Calculated results with some random noise added

According to approximate HSE, the Mg_Hf-Si_Hf complex in monoclinic hafnium oxide has a binding energy (positive = bound) for (Mg_Hf–Si_Hf)[-2] from Mg_Hf[-2] + Si_Hf[0] of 0.72 eV.